ML estimates (not simulated directly)

Calculations on Li2GaAlSe4 [R3m] with ML-DFT (r2SCAN) yield a mh of 1.11 m_0.
With ML-r2SCAN+rVV10, we obtain for Ba2Na7Sn7Br22Cl3 [R3c] a mh of 1.51 m_0.
Calculations on Y24Mo3WSe12O36 [R-3] with ML-DFT (r2SCAN) yield a mh of 3.14 m_0.
With ML-DFT (r2SCAN), we obtain for LiTlSiF6 [P312] a mh of 1.64 m_0.
With ML-r2SCAN+U, we obtain for Ca2Ti4ZnFe2O14 [P21/m] a mh of 6.8 m_0.
Calculations on Cd4Be3Si3O12S [Pm] with ML-r2SCAN+rVV10 yield a mh of 6.0 m_0.
With ML-r2SCAN+rVV10, we obtain for strontium indium sulfide [Cccm] a mh of 1.07 m_0.
Calculations on Ga2Sn3Ge2Br12 [P63/m] with ML-r2SCAN+rVV10 yield a mh of 1.92 m_0.
With ML-DFT (r2SCAN), we obtain for La2LuGa4AlO12 [P-1] a mh of 4.6 m_0.
Calculations on CsKHfSe2S [C2/m] with ML-r2SCAN+rVV10 yield a mh of 1.21 m_0.
With ML-r2SCAN+U, we obtain for CuNiVO(PO4)2 [P-1] a mh of 10.5 m_0.
With ML-DFT (r2SCAN), we obtain for Na4In3Si3O12Cl [P-1] a mh of 11.2 m_0.
Calculations on K5Na2Ca3Al3Sn4I30 [P-1] with ML-r2SCAN+rVV10 yield a mh of 3.3 m_0.
With ML-r2SCAN+rVV10, we obtain for K3SnAs2Pt2S11 [P1] a mh of 5.7 m_0.
Calculations on strontium hexahydroxozincate [P21/c] with ML-DFT (r2SCAN) yield a mh of 5.8 m_0.
Calculations on TcH2F2 [Immm] with ML-r2SCAN+rVV10 yield a mh of 3.8 m_0.
With ML-DFT (r2SCAN), we obtain for BaLaSbO5 [P21] a mh of 4.9 m_0.
With ML-DFT (r2SCAN), we obtain for CrZr6Br12 [R-3] a mh of 5.7 m_0.
Calculations on RbKIrF6 [P312] with ML-DFT (r2SCAN) yield a mh of 29.4 m_0.
With ML-r2SCAN+rVV10, we obtain for BiPuO5 [P1] a mh of 2.30 m_0.
With ML-DFT (r2SCAN), we obtain for Hf2Si2Te5N2 [I4cm] a mh of 0.45 m_0.
Calculations on Sr2CaAsSb [Imma] with ML-r2SCAN+rVV10 yield a mh of 0.67 m_0.
With ML-DFT (r2SCAN), we obtain for TlGaSe2 [Cc] a mh of 0.69 m_0.
With ML-DFT (r2SCAN), we obtain for YZnSc5O10 [Pm] a mh of 2.43 m_0.